Estimates for ideal, clean interfaces

With ML-estimated r²SCAN+rVV10, we obtain for TiSb₂ (101) grown on Zr₃Si (100) an ideal work of separation (W_sep) of 2.82 J/m2.
Calculations on Pm-3m YMg(100) on Fm-3m PbS(100) with ML-estimated r²SCAN+rVV10 (remark: this method failed a lab check: work of separation) yield an ideal work of separation (W_sep) of 2.73 J/m2.
With ML-estimated r²SCAN+rVV10, we obtain for Fm-3m Cu(111) on Fm-3m Li2S(111) (remark: this method failed a lab check: work of separation) an ideal work of separation (W_sep) of 0.75 J/m2.
Calculations on Pd₃Sn (111) grown on SrHg (111) with ML-estimated r²SCAN+rVV10 yield an ideal work of separation (W_sep) of 2.13 J/m2.
Calculations on Ti₃InN (110) grown on Ca₂Ta₂O₇ (110) with ML-estimated r²SCAN+rVV10 (remark: this method failed a lab check: work of separation) yield an ideal work of separation (W_sep) of 1.64 J/m2.
Calculations on C2/m CoGe(110) on R-3m PtCoO2(01-12) with ML-estimated r²SCAN+rVV10 yield an ideal work of separation (W_sep) of 2.47 J/m2.
Calculations on Cu₃Au (110) grown on LaRu₂ (110) with ML-estimated r²SCAN+rVV10 yield an ideal work of separation (W_sep) of 3.53 J/m2.
Calculations on Ru₇B₃ (101̄0) grown on Li₂ZrF₆ (101̄0) with ML-estimated r²SCAN+rVV10 (remark: this method failed a lab check: work of separation) yield an ideal work of separation (W_sep) of 0.56 J/m2.
Calculations on Ti₃AlC₂ (0001) grown on SrMg₂N₂ (0001) with ML-estimated r²SCAN+rVV10 (remark: this method failed a lab check: work of separation) yield an ideal work of separation (W_sep) of 1.3 J/m2.
Calculations on NiMnSb (100) grown on ZnSe (110) with ML-estimated r²SCAN+rVV10 (remark: this method failed a lab check: work of separation) yield an ideal work of separation (W_sep) of 1.32 J/m2.
With ML-estimated r²SCAN+rVV10, we obtain for I41/amd YSi2(001) on P-43m Cu3NbS4(100) (remark: this method failed a lab check: work of separation) an ideal work of separation (W_sep) of 1.08 J/m2.
Calculations on AgBr (100) grown on hexagonal CdS (101̄0) with ML-estimated r²SCAN+rVV10 yield an ideal work of separation (W_sep) of 0.57 J/m2.
With ML-estimated r²SCAN+rVV10, we obtain for P63/mmc ZrNi3(10-10) on I-42d AgGaS2(110) (remark: this method failed a lab check: work of separation) an ideal work of separation (W_sep) of 2.43 J/m2.
Calculations on SrTl (110) grown on SrTiO₃ (110) with ML-estimated r²SCAN+rVV10 (remark: this method failed a lab check: work of separation) yield an ideal work of separation (W_sep) of 1.64 J/m2.
Calculations on Cu (110) grown on ZrB₂ (0001) with ML-estimated r²SCAN+rVV10 yield an ideal work of separation (W_sep) of 3.82 J/m2.
Calculations on P-3m1 SrMg2Bi2(0001) on F-43m CuI(110) with ML-estimated r²SCAN+rVV10 yield an ideal work of separation (W_sep) of 0.49 J/m2.
Calculations on TiB (101) grown on WB₂ (0001) with ML-estimated r²SCAN+rVV10 yield an ideal work of separation (W_sep) of 5.6 J/m2.
With ML-estimated r²SCAN+rVV10, we obtain for Rh (100) grown on rhombohedral MoS₂ (0001) (remark: this method failed a lab check: work of separation) an ideal work of separation (W_sep) of 1.99 J/m2.
With ML-estimated r²SCAN+rVV10, we obtain for Ti₆O (101̄0) grown on Sr₂Ge (100) (remark: this method failed a lab check: work of separation) an ideal work of separation (W_sep) of 1.79 J/m2.
Calculations on Fe₄N (110) grown on Co₂B (211) with ML-estimated r²SCAN+rVV10 yield an ideal work of separation (W_sep) of 4.7 J/m2.
Calculations on Fm-3m Li2S(110) on P42/mnm ZnF2(110) with ML-estimated r²SCAN+rVV10 yield an ideal work of separation (W_sep) of 0.71 J/m2.
Calculations on In (101) grown on Ba₂ZnO₃ (001) with ML-estimated r²SCAN+rVV10 (remark: this method failed a lab check: work of separation) yield an ideal work of separation (W_sep) of 0.9 J/m2.
With ML-estimated r²SCAN+rVV10, we obtain for Pnma Li3PO4(101) on I-42d ZnSnAs2(100) an ideal work of separation (W_sep) of 0.69 J/m2.
With ML-estimated r²SCAN+rVV10, we obtain for LaSb (100) grown on LaOBr (001) (remark: this method failed a lab check: work of separation) an ideal work of separation (W_sep) of 0.23 J/m2.